Neural-network predictions for real and hypothetical materials.

Compound & Functional & Unrelaxed work of separation [J/m²] \\
\hline
monolayer BiOI on Ag(110) & ML-r2SCAN+rVV10 & 0.52 \\
PtTe–HfSe$_{2}$ monolayer interface & ML-r2SCAN+rVV10 & 0.29 \\
monolayer SnSe2 on Pd(100) & ML-r2SCAN+rVV10 & 2.59 \\
TiC(100)–SnSe$_{2}$ monolayer interface & ML-r2SCAN+rVV10 & 0.62 \\